Learned estimates of DFT results for materials that may not exist (not first-principles results):

Crystal  Theory  Remark  Result
R-3m RbHoSe2(10-14) on R-3c TeO3(01-12)  ML-r2SCAN+rVV10 with HSE06 band edges  4f levels left out  hole barrier from RbHoSe2 into TeO3 2.69 eV
cubic PbTe(100)/tetragonal CaMoO4(101) interface  ML-r2SCAN+rVV10 with HSE06 band edges  -  hole barrier from PbTe into CaMoO4 3.12 eV
cubic Ge(111)/orthorhombic Bi2TeO6(110) interface  ML-r2SCAN+rVV10 with HSE06 band edges  -  hole barrier from Ge into Bi2TeO6 2.62 eV
trigonal SnS2(0001)/rhombohedral Ga2O3(01-12) interface  ML-r2SCAN+rVV10 with HSE06 band edges  -  hole barrier from SnS2 into Ga2O3 0.48 eV
cubic PbSe(100)/tetragonal Sr4P2O(110) interface  ML-r2SCAN+rVV10 with HSE06 band edges  -  hole barrier from PbSe into Sr4P2O -0.11 eV
orthorhombic YAlO3(001)/cubic InP(100) interface, lattice match 2  ML-r2SCAN+rVV10 with HSE06 band edges  -  hole barrier from YAlO3 into InP -2.98 eV
cubic In2O3(110)/monoclinic Y2Si2O7(110) interface  ML-r2SCAN+rVV10 with HSE06 band edges  -  hole barrier from In2O3 into Y2Si2O7 0.34 eV
cubic MgO(100)/orthorhombic Sr2GeSe4(100) interface  ML-r2SCAN+rVV10 with HSE06 band edges  -  hole barrier from MgO into Sr2GeSe4 -1.01 eV
cubic LiCl(100)/tetragonal BaZrN2(001) interface  ML-r2SCAN+rVV10 with HSE06 band edges  -  hole barrier from LiCl into BaZrN2 -3.16 eV
TiO2(100) [P42/mnm]/orthorhombic Ba3P4(100) interface  ML-r2SCAN+rVV10 with HSE06 band edges  -  hole barrier from TiO2 into Ba3P4 -2.62 eV
tetragonal CuAlS2(101)/trigonal MgBr2(0001) interface  ML-r2SCAN+rVV10 with HSE06 band edges  -  hole barrier from CuAlS2 into MgBr2 1.84 eV
hexagonal AlN(10-10)/cubic PbS(110) interface  ML-r2SCAN+rVV10 with HSE06 band edges  -  hole barrier from AlN into PbS -1.92 eV
cubic BeTe(111)B/tetragonal CuInS2(101) interface, lattice match 2  ML-r2SCAN+rVV10 with HSE06 band edges  -  hole barrier from BeTe into CuInS2 0.27 eV
tetragonal CuAlSe2(101)/rhombohedral Sr3P2O8(01-12) interface  ML-r2SCAN+rVV10 with HSE06 band edges  -  hole barrier from CuAlSe2 into Sr3P2O8 3.25 eV
trigonal MgBe2N2(0001)/tetragonal Ba2CaWO6(001) interface  ML-r2SCAN+rVV10 with HSE06 band edges  -  hole barrier from MgBe2N2 into Ba2CaWO6 2.05 eV
Fm-3m SnTe(100) on P42/mnm SnO2(100)  ML-r2SCAN+rVV10 with HSE06 band edges  -  hole barrier from SnTe into SnO2 3.74 eV
orthorhombic CaCl2(010)/orthorhombic Sr3GeO(100) interface  ML-r2SCAN+rVV10 with HSE06 band edges  -  hole barrier from CaCl2 into Sr3GeO -5.93 eV
orthorhombic Rb2PtS2(001)/tetragonal CuGaTe2(110) interface  ML-r2SCAN+rVV10 with HSE06 band edges  -  hole barrier from Rb2PtS2 into CuGaTe2 0.44 eV
cubic Cu3VS4(110)/rhombohedral Ba3Nb2O8(01-12) interface, lattice match 2  ML-r2SCAN+rVV10 with HSE06 band edges  -  hole barrier from Cu3VS4 into Ba3Nb2O8 2.67 eV
cubic Li2S(111)/cubic ZnTe(111)A interface, lattice match 3  ML-r2SCAN+rVV10 with HSE06 band edges  -  hole barrier from Li2S into ZnTe -1.75 eV
tetragonal AlInAs2(001) [zincblende (100)]/monoclinic AlGa3N4(010) [wurtzite (11-20)] interface  ML-r2SCAN+rVV10 with HSE06 band edges  -  hole barrier from AlInAs2 into AlGa3N4 1.22 eV
monoclinic Ca3WO6(001)/cubic CdSe(110) interface  ML-r2SCAN+rVV10 with HSE06 band edges  -  hole barrier from Ca3WO6 into CdSe -1.92 eV
cubic MgAl2O4(111)/orthorhombic Ca2GeO4(101) interface  ML-r2SCAN+rVV10 with HSE06 band edges  -  hole barrier from MgAl2O4 into Ca2GeO4 0.53 eV
orthorhombic BaSiO3(001)/cubic C(111) interface  ML-r2SCAN+rVV10 with HSE06 band edges  -  hole barrier from BaSiO3 into C -1.65 eV
R-3m CuRhO2(11-20) on F-43m GaP(111)A, fit 2  ML-r2SCAN+rVV10 with HSE06 band edges  -  hole barrier from CuRhO2 into GaP -0.31 eV
hexagonal MoS2(0001)/rhombohedral CaSnF6(11-20) interface  ML-r2SCAN+rVV10 with HSE06 band edges  -  hole barrier from MoS2 into CaSnF6 5.66 eV
cubic MgO(100)/rhombohedral NaTmS2(0001) interface  ML-r2SCAN+rVV10 with HSE06 band edges  4f levels left out  hole barrier from MgO into NaTmS2 -2.08 eV
orthorhombic YScO3(110)/orthorhombic AgCd2GaS4(110) interface  ML-r2SCAN+rVV10 with HSE06 band edges  -  hole barrier from YScO3 into AgCd2GaS4 -1.13 eV
cubic LiBr(100)/cubic MgO(100) interface  ML-r2SCAN+rVV10 with HSE06 band edges  -  hole barrier from LiBr into MgO -0.34 eV
cubic MgSe(100)/cubic CaO(100) interface  ML-r2SCAN+rVV10 with HSE06 band edges  -  hole barrier from MgSe into CaO 1.28 eV
trigonal AlAsO4(0001)/cubic La2Hf2O7(110) interface  ML-r2SCAN+rVV10 with HSE06 band edges  -  hole barrier from AlAsO4 into La2Hf2O7 -1.58 eV
orthorhombic Sr2Ta2O7(010)/cubic BN(100) interface  ML-r2SCAN+rVV10 with HSE06 band edges  -  hole barrier from Sr2Ta2O7 into BN -2.91 eV